* HgZn2F6 in #146: ML-r²SCAN+U effective mass (holes) 3.7 m₀
* RhPtBaO6 in #64: ML-r²SCAN+rVV10 bulk modulus B_0 101 GPa
* aluminum oxide hydroxide (AlO(OH)) in #8, (20-1)-oriented surface: ML-DFT-r2SCAN E_surf 0.75 J/m²
* melt-quenched amorphous Ge15Se57S18Te10: ML-r²SCAN with HSE06's shift (remark: a learned potential made the glass; this method failed a lab check) estimated E_g (Tauc) 1.52 eV
* cubic neodymium monoselenide (100)/monoclinic boron carbide (010) stack: ML-r²SCAN+rVV10 with HSE06 band edges (remark: this method failed a lab check; 4f levels left out) barrier height Φ_Bn 2.29 eV
* tetragonal cadmium diarsenide (110) on a tetragonal barium hydride iodide (001) substrate: ML-r²SCAN+rVV10 (remark: this method failed a lab check) W_sep 0.26 J/m²
* (011) Ti3O3N2 surface in #63, from the bulk band edges: ML-DFT-r2SCAN VBM depth below vacuum 6.30 eV
* film of HfNi on zirconia, with 4.5 O/nm² at the interface: ML-DFT-r2SCAN (remark: a learned potential made the glass; this method failed a lab check) effective workfunction Φ_eff 3.65 eV